Rough figures, taken from calculations and perturbed at random

monoclinic hafnia, complex formed by In substituting for Hf and Ca substituting for Hf / approximate HSE06 (remark: the host may rearrange around Ca_Hf–In_Hf(0); the host may rearrange around Ca_Hf–In_Hf(-1)) / (0/−1) defect level above the top of the valence band: 1.01 eV
4H-SiC [P63mc], Mg on Si's site next to Sc on Si's site / approximate HSE06 / Eb (Mg_Si′ + Sc_Si′ → (Mg_Si–Sc_Si)′′, isolated defects minus complex): -0.72 eV
zinc blende gallium(III) arsenide, complex formed by an As vacancy and a Ga antisite on the As site / approximate HSE06 (remark: Ga_As–v_As can rearrange into a lower defect; v_As can rearrange into a lower defect) / Eb (Ga_As′′ + V_As^• → (Ga_As–V_As)′, isolated defects minus complex): 1.09 eV
wurtzite gallium(III) nitride [P6_3mc], complex formed by C substituting for Ga and B substituting for Ga / approximate HSE06 / Eb (Fermi level in the middle of the gap, isolated defects minus complex): 0.31 eV
zinc blende ZnSe, complex formed by Cl substituting for Se and Al substituting for Zn / approximate HSE06 (remark: the host may rearrange around Al_Zn–Cl_Se(0)) / Eb (neutral pair from neutral constituents, isolated defects minus complex): 0.26 eV
β-gallium(III) oxide [C2/m], complex formed by N substituting for O and C substituting for O / approximate HSE06 / (+1/−1) defect level above the top of the valence band: 2.94 eV
alpha-Al2O3 [R-3c], Ca on Al's site next to La on Al's site / approximate HSE06 / Eb (Ca_Al^× + La_Al^× → (Ca_Al–La_Al)^×, isolated defects minus complex): 0.59 eV
wurtzite AlN [P63mc], Sc on Al's site next to a vacancy of N / approximate HSE06 (remark: at or just beyond a band edge in HSE06) / (−2/−3) defect level above the top of the valence band: 5.55 eV